Approximate values from a learned model for possibly hypothetical materials (not calculations):

## Sb3O6As [Cm], neutral As vacancy
ML-DFT (r2SCAN) results
change in total cell magnetization due to one vacancy: 0.956 μB

## tetragonal TaAgTi₂ [P4/mmm, no. 123]
ML-DFT (r2SCAN) results
Im ε_inter at ħω = 5 eV: 8.6

## monoclinic LiSO₂(AlO₃) [P2₁/c, no. 14]
ML-DFT (r2SCAN) results
Debye temperature: 617 K

## orthorhombic Nd₂In₅As [Cmcm, no. 63]
ML-DFT (r2SCAN) results
electrical resistivity times electron MFP: 26.4 ×10⁻¹⁶ Ω m²